Estimates for ideal, clean interfaces

ScPt (110) [Pm-3m]/Ca2ZnN2 (110) [I4/mmm]
functional: surrogate r2SCAN+rVV10
remark: this method failed a lab check: work of separation
W_sep: 2.13 J m⁻²

HfN (100) [Fm-3m]/Ba3SiO5 (001) [I4/mcm]
functional: surrogate r2SCAN+rVV10
remark: this method failed a lab check: work of separation
W_sep: 1.26 J m⁻²

Ni (111) [Fm-3m]/NbAs (001) [I4_1md]
functional: surrogate r2SCAN+rVV10
W_sep: 4.6 J m⁻²

TiTc (111) [Pm-3m]/LaRh2 (110) [Fd-3m]
functional: surrogate r2SCAN+rVV10
W_sep: 4.18 J m⁻²

Pt(001) on TiAl-ended Ti3AlC(111) (antiperovskite structure)
functional: surrogate r2SCAN+rVV10
remark: this method has passed no lab check, and failed one on pairs that react
W_sep: 6.03 J m⁻²

P4/mcc NbTe4(110) on R-3m Ca2AsI(10-14)
functional: surrogate r2SCAN+rVV10
remark: this method failed a lab check: work of separation
W_sep: 0.49 J m⁻²

Ag2F (01-11) [P-3m1]/GaSe (0001) [P-6m2]
functional: surrogate r2SCAN+rVV10
remark: this method failed a lab check: work of separation
W_sep: 0.59 J m⁻²

YbPd (111) [Pm-3m]/MoS2 (0001) [P6_3/mmc]
functional: surrogate r2SCAN+rVV10
remark: this method failed a lab check: work of separation
W_sep: 1.25 J m⁻²

RbTmS2 (0001) [R-3m]/BaZnOS (110) [Cmcm]
functional: surrogate r2SCAN+rVV10
W_sep: 0.65 J m⁻²

BeO2H2 (011) [P2_12_12_1]/BaGeO3 (001) [P2_12_12_1]
functional: surrogate r2SCAN+rVV10
W_sep: 0.82 J m⁻²

Mo2N (100) [I4_1/amd]/MgPd (110) [Pm-3m]
functional: surrogate r2SCAN+rVV10
W_sep: 2.57 J m⁻²

Ni (100) [Fm-3m]/Co2MnSi (110) [Fm-3m]
functional: surrogate r2SCAN+rVV10
W_sep: 4.38 J m⁻²

In (001) [I4/mmm]/NdS (100) [Fm-3m]
functional: surrogate r2SCAN+rVV10
W_sep: 0.87 J m⁻²

Pnma ZrPtGe(001) on P63/mmc Er(10-11)
functional: surrogate r2SCAN+rVV10
W_sep: 3.63 J m⁻²

NbSe2 (0001) [P6_3/mmc]/Ag2F (10-10) [P-3m1]
functional: surrogate r2SCAN+rVV10
W_sep: 0.85 J m⁻²

Cu (001)/SrVO3 (110)
functional: surrogate r2SCAN+rVV10
remark: this method has passed no lab check, and failed one on pairs that react
W_sep: 1.15 J m⁻²